Compound & Space group & Case & Theory & Remark & Result \\
\hline
C15H13BrO4 & P-1 & - & ML-hybrid DFT (HSE06) & - & ε_inf 2.91 \\
Cu2V2O7 & P-1 & - & ML-G0W0 with spin-orbit coupling & - & estimated VBM–CBM gap 2.67 eV \\
ScN(001)–Pt(001) interface & - & - & ML-r²SCAN+rVV10 & this method failed a lab check & work of separation W_sep 2.39 J/m² \\
Ce2(CN2)N2 & P-3m1 & - & ML-DFT (r2SCAN) & without LO-TO splitting & highest optical phonon frequency at Γ 2086 cm^-1 \\
GaSiF5 & C2/c & - & ML-hybrid DFT (HSE06) & - & estimated VBM–CBM gap 5.65 eV \\
CaCeGd11Cu3O24 & Cmcm & - & ML-hybrid DFT (HSE06) & - & estimated VBM–CBM gap 1.93 eV \\
Cs3TmS3 & C2/m & - & ML-r²SCAN+rVV10 & - & CBM effective mass 0.58 m₀ \\
Hf2ON2 & I4/mmm & S_N defect & ML-hybrid DFT (HSE06) & further charges may be stable & (0/1-) CTL above the VBM 2.71 eV \\